| crystal | space group | theory | result |
|---|---|---|---|
| CaBe3O4 | P-62c, no. 190 | ML-r2SCAN | G 92 GPa |
| ZrScMn12Al12 | Imm2, no. 44 | ML-r2SCAN | ΔEf -0.31 eV per atom |